Within ML-r²SCAN, Sr2MnS3 (Pmn21) is found to have an electron band mass of 0.67 m_0.
Within ML-r2SCAN+U, bismuth(III) fluoride (R-3c) is found to have an electron band mass of 0.82 m_0.
sodium orthostannate (P-421c) was studied in ML-r²SCAN, where its electron band mass equals 0.43 m_0.
Tl3CO3F (P63/m) was studied in ML-r²SCAN, where its electron band mass equals 0.66 m_0.
Within ML-r²SCAN, ordered MgGe0.5Si0.5N2 (Pmn21) is found to have an electron band mass of 0.30 m_0.
Within ML-r²SCAN, CoPdIO6 (P-62m) is found to have an electron band mass of 1.88 m_0.
Within ML-r²SCAN, Cu3O6Se (P21) is found to have an electron band mass of 2.73 m_0.
HfZn2O4 (Pbcn) was studied in ML-r²SCAN, where its electron band mass equals 0.36 m_0.